Estimated by a model fitted to DFT

Si, Si vacancy adjacent to an interstitial vanadium atom by surrogate DFT-HSE06 (remark: shallow levels aren't counted) → trap level Et − Ev (0/+) 0.35 eV